Estimates for ideal, clean interfaces

Within ML-r²SCAN+rVV10, Fm-3m Rb2O(111) on F-43m AlAs(111)A is found to have a W_sep of 0.45 J/m².
Fm-3m KCl(100) on P4/nmm LaCuOS(001) was studied in ML-r²SCAN+rVV10, where its W_sep equals 0.49 J/m².
Within ML-r²SCAN+rVV10, P6/mmm SrAg5(0001) on Pbcm PbO(100) (remark: this method failed a lab check: work of separation) is found to have a W_sep of 0.62 J/m².
Within ML-r²SCAN+rVV10, R-3m KPrTe2(0001) on F-43m GaN(110) is found to have a W_sep of 0.48 J/m².
Hf(10-10) on ZrTe(11-20) was studied in ML-r²SCAN+rVV10, where its W_sep equals 2.48 J/m².
Within ML-r²SCAN+rVV10, Ce(001) on Ta-ended Ta2N(0001) (ε-Fe2N structure) (remark: this method has passed no lab check, and failed one on pairs that react) is found to have a W_sep of 3.52 J/m².
Within ML-r²SCAN+rVV10, NdMg2(111) on PdCu3(111) is found to have a W_sep of 2.69 J/m².
P63/mmc CuS(0001) on P63/mmc Hf3Al3C5(0001) was studied in ML-r²SCAN+rVV10, where its W_sep equals 2.69 J/m².
P-6m2 TaN(10-10) on Fm-3m BaS(100) was studied in ML-r²SCAN+rVV10 (remark: this method failed a lab check: work of separation), where its W_sep equals 0.64 J/m².
Ba2Nb5O9(001) on Ta2B(001) was studied in ML-r²SCAN+rVV10, where its W_sep equals 3.16 J/m².
Within ML-r²SCAN+rVV10, ScPO4(100) (zircon structure) with a CoAl(110) overlayer (remark: this method failed a lab check: a work of adhesion's change between two substrates) is found to have a W_sep of 0.62 J/m².
YSb(100) on Ni3S2(10-11) was studied in ML-r²SCAN+rVV10, where its W_sep equals 1.15 J/m².
Within ML-r²SCAN+rVV10, KO(110) on La2O2Se(01-11) is found to have a W_sep of 0.7 J/m².
Within ML-r²SCAN+rVV10, YMg(110) on Mg(0001) is found to have a W_sep of 1.63 J/m².
Within ML-r²SCAN+rVV10, P-3m1 Ta2C(01-11) on P6/mmm SrAg5(10-10) is found to have a W_sep of 2.15 J/m².
NiAl(111) on RuGe(100) was studied in ML-r²SCAN+rVV10 (remark: this method failed a lab check: work of separation), where its W_sep equals 3.65 J/m².
P63/mcm Hf5Al3N(10-10) on P63/mmc Ti2AlN(0001) was studied in ML-r²SCAN+rVV10, where its W_sep equals 4.08 J/m².
Ni3C(01-12) on SrSi6N8(100) was studied in ML-r²SCAN+rVV10 (remark: this method failed a lab check: work of separation), where its W_sep equals 2.65 J/m².
BaMoO3(100) on Ba2ZnN2(001) was studied in ML-r²SCAN+rVV10 (remark: this method failed a lab check: work of separation), where its W_sep equals 3.82 J/m².
P4/mmm TiAlN2(001) [rock salt (100)] on Fm-3m Ag(110) was studied in ML-r²SCAN+rVV10, where its W_sep equals 1.82 J/m².
Cu(110) on K3AuO(110) was studied in ML-r²SCAN+rVV10 (remark: this method failed a lab check: work of separation), where its W_sep equals 1.23 J/m².
N-terminated Ti3AlN(001) (antiperovskite structure) with a Cu(111) overlayer was studied in ML-r²SCAN+rVV10 (remark: this method has passed no lab check, and failed one on pairs that react), where its W_sep equals 2.57 J/m².
NaRhO2(10-14) on ZnTiO3(0001) was studied in ML-r²SCAN+rVV10, where its W_sep equals 1.06 J/m².
CuAl2(211) on SrSb2O6(10-11) was studied in ML-r²SCAN+rVV10 (remark: this method failed a lab check: work of separation), where its W_sep equals 2.06 J/m².